Properties predicted by machine learning for real and hypothetical materials (not first-principles results).

We ran ML-r2SCAN+rVV10 on Ac₂InTe [#225] and found that its shear modulus is 17 GPa.
We ran ML-r²SCAN on La₃GaPt₃Rh₂Au₂ [#47] and found that its bulk modulus is 124 GPa.
When Fe₅Ge₂Pt₄Rh₄ [#119] is calculated with ML-r²SCAN, the bulk modulus is 213 GPa.
When Ni₂PdTiO₆ [#146] is calculated with ML-r2SCAN+U (remark: without LO-TO splitting), the highest zone-center phonon frequency is 685 cm-1.
When Sr₂P₂Se₆ [#14] is calculated with ML-r2SCAN+rVV10, the formation energy is -1.1 eV/atom.
We ran ML-HSE06 on LiAsSiSe [#156] and found that its predicted band gap is 1.5 eV.
When Ti₃SnCN [#164] is calculated with ML-r²SCAN, the shear modulus is 116 GPa.
We ran ML-r2SCAN+rVV10 with HSE06 band edges on F-43m AlP(110) on P41212 GeO2(101) and found that its valence offset (film less substrate) is 2.7 eV.